# Output of a DFT surrogate for known or invented materials (not calculations)

ML-r2SCAN gives Al3Pt4Zr (R-3m) a reflectivity for light of wavelength 550 nm of 56.8 %.
ML-r2SCAN gives ZrInSb (Pnma) a reflectivity for light of wavelength 550 nm of 54.4 %.